# Properties predicted by machine learning for possibly hypothetical materials

crystal  symmetry  system  functional  remark  result
Y$_2$O$_2$S (diyttrium dioxide sulfide)  P-3m1  substitutional carbon on the oxygen site, under the most favorable growth conditions for the defect  ML-r2SCAN with HSE06 band edges  further charges may be stable  formation energy with the Fermi level at midgap 3.29 eV
amorphous Si56Sc44 oxynitride with 18% N  -  -  ML-r²SCAN  a learned potential made the glass  formation energy per atom -2.87 eV/atom